Rough figures, taken from calculations and perturbed at random.

Density functional theory with approximate DFT (r2SCAN) puts the E_mig along [0 1 0] for interstitial Sb (Sb_i) diffusion in Ga2O3 (#12, β-phase, 3+ charge state) at 0.91 eV.
The entry for diffusion of the La_Ge-V_Ge complex in GeO2 (#136, rutile, 5- charge state) records the approximate DFT (r2SCAN) two-dimensional migration barrier ΔE_m in the (1 -1 0) plane (upper limit) as about 3.21 eV.
The short answer is that the approximate hybrid DFT (HSE06) change in band lineup (In0.25Ga0.75N minus GaN) for B substituting for Ga or In at the In0.25Ga0.75N/GaN(0001) interface (2.85 x 10^14 cm^-2) is about -0.13 eV.
Turning to a complex of H at an interstitial site and the N vacancy (H_i–V_N) in hexagonal GaN (remark: the atom fills the vacancy), the approximate hybrid DFT (HSE06) metastable E_CBM - E(2+/+) amounts to about 1.00 eV.
Going by approximate r²SCAN+rVV10 with HSE06 band edges, the VBO (HfNI − MoSi2N4) for the 2D heterostructure MoSi2N4/HfNI (remark: this method failed a lab check: barrier for holes) should be 1.07 eV.
Estimated ΔE (main interface site → interfacial interstitial site) for an interstitial hydrogen atom at the interface of In0.25Ga0.75N grown on (0001)-oriented GaN (2.85 x 10^14 cm^-2) (approximate hybrid DFT (HSE06)): about 0.0 eV.
In the approximate hybrid DFT (HSE06) description of interstitial lithium at the interface of Si0.5Ge0.5 grown on (110)-oriented silicon (1.19 x 10^14 cm^-2) (remark: the alloy is an ordered stand-in), the energy of segregation to the interface from within Si0.5Ge0.5 is 0.01 eV.
The approximate HSE06+SOC prediction for the CBO (ZnTe − Hg0.1875Zn0.8125Te) of the HgZnTe (18.75% Hg)/ZnTe heterojunction on a (001) ZnTe substrate is about 0.47 eV.
When Be on B's site next to Si on As's site in cubic BAs (F-43m) is treated with approximate hybrid DFT (HSE06), the E_b (Fermi level in the middle of the gap, energy cost of separating the pair) is about -1.0 eV.
In this work, the E(-/2-) - E_VBM for a complex of a Cl dopant on an O site and a C dopant on an O site (Cl_O–C_O) in monoclinic ZrO2 (remark: a level of C_O–Cl_O may be missing) at the approximate PBE0 level is about 5.47 eV.
Within approximate hybrid DFT (HSE06), the change in band lineup (In0.5Al0.5As minus In0.5Ga0.5As) for Fe in place of Al, Ga or In at the interface of In0.5Al0.5As on In0.5Ga0.5As(001) (1.44×10¹⁴ per cm²) comes to about 0.00 eV.
For a complex of the O vacancy and a Ta dopant on a Zr site (V_O–Ta_Zr) in monoclinic ZrO2, approximate DFT (r2SCAN) gives the minimum energy found with respect to the nearest pair for charge +3 and defect–defect distance 3.61 Å as about 0.16 eV.
[approximate r²SCAN (Ansatz, on a learned potential's structure, mesh ang: 45)] The segregation energy per defect for a Σ9(221) GB in molybdenum containing a monovacancy at the large-volume site is -0.6 eV.
The approximate DFT (r2SCAN) prediction for the ideal work of separation with unrelaxed surfaces of Pt3Rh/a-SiO2 (remark: a learned potential made the glass) is about 0.36 J/m^2.
Modelling Cl on S's site next to a vacancy of S in zinc-blende ZnS (F-43m) (remark: the host may rearrange around Cl_S–v_S(0)) with approximate hybrid DFT (HSE06), one finds that the E_b (neutral pair from neutral constituents, energy cost of separating the pair) is 0.69 eV.
We report the approximate hybrid DFT (HSE06) metastable E_CBM - E(2-/3-) for Y on Hf's site next to a vacancy of O in HfZrO4 (Pc, an ordered alloy) as 0.6 eV.
